AcAs (Pm$\bar{3}$m) / ML-r2SCAN+rVV10 / CIE L*: 68.0
Zr$_{4}$Mn$_{6}$Ge$_{5}$Pt$_{3}$ (Cmmm) / ML-DFT-r2SCAN / CIE L*: 76.6